These calculated values have been blurred a little, so none is exact.

What does approximate r2SCAN+rVV10 with HSE06 band edges give for the Schottky barrier to the conduction band of Rh(001)/Si-terminated La2SiO5(010)? about 2.91 eV.
If approximate r2SCAN with HSE06 band edges is used for Zr5Si3 on Si(001), with segregated Li (remark: this method failed its lab check), the resulting Schottky barrier to the conduction band is 0.1 eV.
With approximate r2SCAN+rVV10 with HSE06 band edges, the Schottky barrier to the conduction band for CaS(100) contacted by TiSi2(010) [Cmcm] (remark: this method failed a lab check: a barrier's change between two metals on one substrate) is -0.02 eV.
Turning to hexagonal GaN(10-10) contacted by PtSi(100) (remark: this method failed a lab check: a barrier's change between two metals on one substrate), the approximate r2SCAN+rVV10 with HSE06 band edges Schottky barrier to the conduction band amounts to about 1.2 eV.
The short answer is that the approximate r2SCAN with HSE06 band edges Schottky barrier to the conduction band for the Sr/AlGaN2(000-1) metal-semiconductor junction (remark: this method failed its lab check) is 2.9 eV.
For RuAl(110)/PbWO4(001), approximate r2SCAN+rVV10 with HSE06 band edges gives the Schottky barrier to the conduction band as 1.46 eV.
Within the approximate r2SCAN with HSE06 band edges approximation, the Schottky barrier to the conduction band for the ZrGe2/InAlAs2(001) metal-semiconductor junction (remark: this method failed a lab check: a barrier's change between two contacts on one III–V crystal; this method failed a lab check: a barrier's change between two nitrides or other such compounds on Si or Ge) takes the value about 0.6 eV.
For a system consisting of the Nb/Si(111) metal-semiconductor junction, the approximate r2SCAN with HSE06 band edges Schottky barrier to the conduction band is about 0.24 eV.
What does approximate r2SCAN+rVV10 with HSE06 band edges give for the Schottky barrier to the conduction band of Fm-3m Co2MnSn(110) on Fd-3m ZnAl2O4(110) (remark: this method failed a lab check: a barrier's change between two metals on one substrate)? 2.4 eV.
Estimated conduction band discontinuity (barrier for electrons) for amorphous SiO2 on monolayer MoSe2 (remark: a learned potential made the glass; this method failed its lab check) (approximate r2SCAN with hybrid band edges): about 3.05 eV.
Question: For the ScNiGa2/Ge(110) metal-semiconductor junction (remark: this method failed its lab check), what is the Schottky barrier to the conduction band in approximate r2SCAN with HSE06 band edges? Answer: 0.42 eV.
Density functional theory with approximate r2SCAN+rVV10 with HSE06 band edges puts the Schottky barrier to the conduction band for Ag(111)/corundum-structured Al2O3(0001) at 5.40 eV.
System: V(110)/LaInO3(100); functional: approximate r2SCAN+rVV10 with HSE06 band edges; Schottky barrier to the conduction band: 0.7 eV.
Checked the approximate r2SCAN+rVV10 with HSE06 band edges Schottky barrier to the conduction band for P6/mmm TaB2(10-11) on I4/mmm Bi2O2Te(112) (remark: this method failed a lab check: a barrier's change between two metals on one substrate) and got about 0.09 eV.
Modelling Ho2O3(100) contacted by PtAl(100) (remark: this method failed a lab check: a barrier's change between two metals on one substrate; 4f levels left out) with approximate r2SCAN+rVV10 with HSE06 band edges, one finds that the Schottky barrier to the conduction band is about 2.3 eV.
